Estimated by a model fitted to DFT

film of Bi4Si3O12(100) on KLaO2(10-14); estimated r2SCAN+rVV10; work of separation: 0.6 J/m²
film of ThNi2(10-11) on HfB12(100); estimated r2SCAN+rVV10; work of separation: 4 J/m²